# Machine-learning estimates for materials that may not exist

CaIrSb [P4/nmm] / ML-r²SCAN+rVV10 / ρλ product along the least favorable axis: 44 ×10⁻¹⁶ Ω m²
IrNiZnGa [P4mm] / ML-DFT-r2SCAN / ρλ product along the least favorable axis: 17 ×10⁻¹⁶ Ω m²
Ti$_{3}$NiZn [P2$_{1}$/m] / ML-DFT-r2SCAN / ρλ product along the least favorable axis: 39 ×10⁻¹⁶ Ω m²
Sc4GeAsS2 [P2/m] / ML-DFT-r2SCAN / ρλ product along the least favorable axis: 24 ×10⁻¹⁶ Ω m²